Machine-learning estimates (not simulated directly)

solid solution of nitrogen in copper at a temperature of 450 K by ML-r2SCAN => grain-boundary segregation free energy ΔG_seg -0.66 eV
Be2GeS4 (I-42m), Be on the S site, in the growth environment that most promotes this defect by ML-r2SCAN with HSE06 band edges (remark: further charges may be stable) => E_form (EF at midgap) 3.33 eV
Ti5Ge3/H-terminated diamond(110) interface by ML-r2SCAN with HSE06 band edges (remark: this method failed a lab check) => n-type Schottky barrier 4.91 eV
Zr2OSe2 (P63/m) by ML-r2SCAN+rVV10 => estimated band-gap energy 0.00 eV
V5ReH3 (Cm), (010) surface by ML-r2SCAN => surface energy per unit area 2.58 J m-2
zinc(II) sulfide (F-43m), P atom occupying a Zn lattice site, in the growth environment that most promotes this defect by ML-r2SCAN with HSE06 band edges (remark: further charges may be stable) => E_form (EF at midgap) 1.95 eV
Li4Zr3Zn2O10 (Pna21), O vacancy by ML-DD-RSH-CAM (remark: further charges may be stable) => charge-state transition level (+1/0) referenced to the VBM 4.73 eV
KBeErAs2(001) surface (I-4m2) by ML-r2SCAN+rVV10 => surface energy per unit area 0.40 J m-2